Surrogate-model predictions

We ran estimated r²SCAN+rVV10 on I4/mcm Ir3Si(101) on F-43m CdTe(111)A (remark: this method failed a lab check: work of separation) and found that its separation work is 1.45 J m⁻².
When P-6m2 NbN(10-10) on Ccce AuSn4(001) is calculated with estimated r²SCAN+rVV10, the separation work is 0.86 J m⁻².
We ran estimated r²SCAN+rVV10 on a film of Pd$_{7}$Se$_{4}$(010) on IrGe(011) and found that its separation work is 2.29 J m⁻².
We ran estimated r²SCAN+rVV10 on a film of Ba$_{3}$SnO(110) on Cs$_{2}$O(10$\bar{1}$4) (remark: this method failed a lab check: work of separation) and found that its separation work is 0.64 J m⁻².
We ran estimated r²SCAN+rVV10 on Pm-3m Ni3Si(100) on P63/mmc Tl(10-10) and found that its separation work is 2.43 J m⁻².
We ran estimated r²SCAN+rVV10 on a film of PaAs$_{2}$(001) on ZrRh$_{3}$(110) and found that its separation work is 3.77 J m⁻².
We ran estimated r²SCAN+rVV10 on a film of TiTe$_{2}$(0001) on ZnCl$_{2}$(010) (remark: this method failed a lab check: work of separation) and found that its separation work is 0.21 J m⁻².
When a film of hexagonal MoTe$_{2}$(0001) on NaScO$_{2}$(10$\bar{1}$4) is calculated with estimated r²SCAN+rVV10, the separation work is 0.36 J m⁻².
When a film of Ni$_{3}$S$_{2}$(21$\bar{3}$1) on TlBiS$_{2}$(10$\bar{1}$4) is calculated with estimated r²SCAN+rVV10 (remark: this method failed a lab check: work of separation), the separation work is 0.8 J m⁻².
We ran estimated r²SCAN+rVV10 on a film of Mg$_{2}$PN$_{3}$(100) on hexagonal MoS$_{2}$(0001) and found that its separation work is 0.48 J m⁻².
We ran estimated r²SCAN+rVV10 on a film of Zr$_{3}$AlN(001) on TaRu(101) and found that its separation work is 3.74 J m⁻².
We ran estimated r²SCAN+rVV10 on a film of NiSb(10$\bar{1}$1) on WC(10$\bar{1}$0) and found that its separation work is 3.2 J m⁻².
When a film of GaSb(110) on Ag$_{2}$BaS$_{2}$(10$\bar{1}$1) is calculated with estimated r²SCAN+rVV10, the separation work is 0.36 J m⁻².
We ran estimated r²SCAN+rVV10 on a film of Y$_{2}$C$_{3}$(100) on NdS$_{2}$(010) (remark: this method failed a lab check: work of separation) and found that its separation work is 2.33 J m⁻².
We ran estimated r²SCAN+rVV10 on a film of Mo$_{3}$Ge(111) on ScAl$_{3}$C$_{3}$(0001) (remark: this method failed a lab check: work of separation) and found that its separation work is 2.96 J m⁻².
When a film of MoB$_{2}$(10$\bar{1}$1) on NaMgAs(101) is calculated with estimated r²SCAN+rVV10 (remark: this method failed a lab check: work of separation), the separation work is 1.5 J m⁻².